Rough figures, taken from calculations and perturbed at random

crystal  symmetry  system  method  remark  result
baddeleyite (ZrO$_2$)  -  Ti substituting for Zr (Ti$_\text{Zr}$)  approximate HSE06  -  transition level above valence band (0/-1) 3.72 eV
cubic Y$_2$O$_3$  -  O-site vacancy next to an Y-site vacancy (V$_\text{O}$–V$_\text{Y}$)  approximate HSE06  at or just beyond a band edge in HSE06  transition level above valence band (-3/-4) 5.71 eV
Si2N2O  Cmc21  interstitial H next to interstitial H  approximate HSE06  the host may rearrange around H_i–H_i(-2)  transition level above valence band (0/-2) 5.48 eV
w-AlN  -  O substituting for N next to Zn substituting for Al (O$_\text{N}$–Zn$_\text{Al}$)  approximate HSE06  at or just beyond a band edge in HSE06  transition level above valence band (0/-2) 5.44 eV
molybdenite (MoS$_2$)  P6$_3$/mmc  Ta substituting for Mo next to a Mo-site vacancy (Ta$_\text{Mo}$–V$_\text{Mo}$)  approximate HSE06  Ta_Mo–v_Mo(-3) may not be converged  transition level above valence band (-2/-3) 1.08 eV
diamond-cubic Ge  -  substitutional B atom next to a substitutional N atom (B$_\text{Ge}$–N$_\text{Ge}$)  approximate HSE06  -  transition level above valence band (-3/-4) 0.79 eV
β-Si$_3$N$_4$  -  Hf substituting for Si next to a N-site vacancy (Hf$_\text{Si}$–V$_\text{N}$)  approximate HSE06  -  transition level above valence band (-2/-3) 5.4 eV
zircon-type HfSiO$_4$  -  Si on the Hf site (Si$_\text{Hf}$)  approximate HSE06  the host may rearrange around Si_Hf(+2)  transition level above valence band (+2/+1) 0.62 eV